Surrogate-model predictions

When O_N–F_i in sinoite (disilicon dinitride oxide) is calculated with ML-predicted HSE06 hybrid DFT (remark: shallow levels aren't counted), the transition level above valence band (0/-2) is 4.9 eV. We ran surrogate HSE06 hybrid DFT on a complex of Mg on the Zn site and a vanadium interstitial in B4 zinc monoxide (remark: shallow levels aren't counted) and found that its transition level above valence band (+2/+1) is 1.93 eV. We ran ML-predicted HSE06 hybrid DFT on Ag on In's site next to interstitial K in bixbyite In2O3 (Ia-3) (remark: shallow levels aren't counted) and found that its transition level above valence band (0/-1) is 0.99 eV. When Be on Ga's site next to Y on Ga's site in wurtzite GaN (P63mc) is calculated with ML-estimated HSE06 hybrid DFT (remark: shallow levels aren't counted), the transition level above valence band (0/-1) is 0.57 eV. When I_O–Cr_i in monoclinic zirconium(IV) oxide is calculated with ML-HSE06 hybrid DFT (remark: shallow levels aren't counted), the transition level above valence band (-1/-2) is 4.99 eV. We ran surrogate HSE06 hybrid DFT on V_Hf–Cu_i in monoclinic hafnium(IV) oxide (remark: shallow levels aren't counted) and found that its transition level above valence band (+2/+1) is 0.94 eV. We ran ML-estimated HSE06 hybrid DFT on Ca_Si–S_O in α-quartz silicon(IV) oxide (remark: shallow levels aren't counted) and found that its transition level above valence band (-1/-2) is 4.55 eV. When Cl_N–Se_N in h-boron nitride (P63/mmc) is calculated with surrogate HSE06 hybrid DFT (remark: shallow levels aren't counted), the transition level above valence band (+2/+1) is 2.71 eV. When Fe_i–Li_i in diamond cubic elemental silicon (Fd-3m) is calculated with surrogate HSE06 hybrid DFT (remark: shallow levels aren't counted), the transition level above valence band (+2/+1) is 0.31 eV. We ran ML-HSE06 hybrid DFT on Mg on Sc's site next to W on Sc's site in cubic Sc2O3 (Ia-3) (remark: shallow levels aren't counted) and found that its transition level above valence band (-1/-2) is 5.4 eV. We ran ML-HSE06 hybrid DFT on Al_Zr–Cr_i in monoclinic ordered Hf0.5Zr0.5O2 (Pc) (compositionally ordered alloy) (remark: shallow levels aren't counted) and found that its transition level above valence band (+1/0) is 3.22 eV.